Surrogate-model predictions

Compound & Method & Remark & Work per unit area to separate the interface into two free surfaces [J m⁻²] \\
\hline
orthorhombic ZrGe₂(010) deposited on face-centered cubic Ag(100) & surrogate r2SCAN+rVV10 & - & 2.25 \\
Ama2 Sr2SnS4(100) on Fm-3m CsF(110) & surrogate r2SCAN+rVV10 & - & 0.73 \\
cubic VH₂(111) deposited on D88 Ti₅Si₃(0001) & surrogate r2SCAN+rVV10 & - & 2.79 \\
α-W(100) deposited on orthorhombic CaBr₂(100) & surrogate r2SCAN+rVV10 & this method failed a lab check: work of separation & 0.83 \\